Learned estimates of DFT results for possibly hypothetical materials (not first-principles results).

We ran ML-r2SCAN on a pair of Be_Te and Te_Be antisite defects in Sc₅Be₂Te₂ (Cmce) (charge: 0) and found that its E_f (close antisite pair) is 1.8 eV. We ran ML-r2SCAN on ZrZn2 on GaAs(110) and found that its interface energy is 0.3 J/m2. We ran ML-r2SCAN with HSE06's shift on amorphous Zr₀.₇₁Hf₀.₁₅Si₀.₁₄Ox (remark: a learned potential made the glass; this method failed a lab check) and found that its predicted Tauc gap is 5.2 eV. We ran ML-r2SCAN+rVV10 on Ce₆Sn₂AsC₃N₆ (P3̄m1) and found that its unscreened plasma frequency is 0.9 eV. When Ni₄InSn₃(001) surface (Pmmn) is calculated with ML-r2SCAN, the E_vac − EF is 4.5 eV. We ran ML-r2SCAN on Mg2Li2TiS5 (P-1) (at 300 K) and found that its isotopically pure lattice thermal conductivity is 2.2 W/m·K. We ran ML-r2SCAN+rVV10 on TiTaTe₄ (2L) (remark: this method failed a lab check) and found that its reversible work of separation per unit interface area is 0.36 J/m2. We ran ML-r2SCAN on Ru₂InGe (P4/mmm) and found that its bulk elastic modulus is 206 GPa. We ran ML-r2SCAN+rVV10 with HSE06 band edges on Pb(111) on YF3(010) (β-YF3 structure) and found that its electron Schottky barrier is 3.4 eV. When Rb₃B₆O₁₀Br (R3m) is calculated with ML-r2SCAN and r2SCAN+rVV10, the static dielectric constant κ is 5.5. We ran ML-r2SCAN on the Nb₃Te/c-BN(110) interface and found that its interface energy is 3.3 J/m2. We ran ML-r2SCAN+rVV10 on C₁₂H₁₇NS₂ (Pnna) and found that its predicted energy band gap is 3.0 eV. When Zr₃Sc₅NiAg₃(211) surface (Pm3̄m) is calculated with an ML model of the study of adsorption in HSE06+D4 (starting from r2SCAN's structures), the ΔE_ads(CO) at the HSE06-D4 level is -3.8 eV. We ran ML-PBEsol on ScTiAl (P63/mmc) and found that its formation energy is -0.3 eV atom⁻¹. We ran ML-HSE06, on the structure from r2SCAN on Li₂AcInSe₄ (I4̄2m) and found that its HSE06 electronic dielectric constant is 5.8. We ran ML-r2SCAN on a-HfSiO₄ with a Pt₃Sb overlayer, with 7 O/nm² at the interface (remark: a learned potential made the glass) and found that its unrelaxed W_sep is 1.4 J/m2.